ML-BEEF-vdW, on RPBE's structures predicts that the (010) surface of In2MgSiN4 (Pmn21) has a BEEF-vdW hydrogen adsorption energy E_ads of -0.86 eV.
an ML model of the study of adsorption in HSE06+D4 (starting from r2SCAN's structures) gives the (001) surface of UMnMg2O6 (P21) an O* adsorption energy ΔE_ads (hybrid DFT, HSE06+D4) of 2.21 eV.